# Estimates from a network trained on simulations for possibly hypothetical materials

When non-crystalline Ga$_{18.6}$Sn$_{13.2}$Zn$_7$O$_{61.2}$ is calculated with ML-r2SCAN+rVV10 (remark: a learned potential made the glass), the formation energy per atom is -1.84 eV per atom. When non-crystalline GeSiSbTe (atomic ratio Ge:Si:Sb:Te = 27:32:19:22) is calculated with ML-r2SCAN+rVV10 (remark: a learned potential made the glass), the formation energy per atom is 0.13 eV per atom. We ran ML-r2SCAN+rVV10 on non-crystalline Ta$_{25.1}$Si$_{4.1}$O$_{70.8}$ (remark: a learned potential made the glass) and found that its formation energy per atom is -3.01 eV per atom. When non-crystalline GeAsSe (atomic ratio Ge:As:Se = 30:14:56) is calculated with ML-r2SCAN+rVV10 (remark: a learned potential made the glass), the formation energy per atom is -0.14 eV per atom. We ran ML-r2SCAN+rVV10 on non-crystalline GeTeSe (atomic ratio Ge:Te:Se = 7:66:27) (remark: a learned potential made the glass) and found that its formation energy per atom is 0.06 eV per atom. We ran ML-r2SCAN+rVV10 on amorphous Hf39Zr37Al24 oxynitride with 28% N (remark: a learned potential made the glass) and found that its formation energy per atom is -3.00 eV per atom. When non-crystalline Al$_{17.8}$Sn$_{10.6}$Y$_{9.5}$O$_{62.1}$ is calculated with ML-r2SCAN+rVV10 (remark: a learned potential made the glass), the formation energy per atom is -2.91 eV per atom. When amorphous Zn38Cr37Sn25 oxide is calculated with ML-r2SCAN+rVV10 (remark: a learned potential made the glass), the formation energy per atom is -1.96 eV per atom.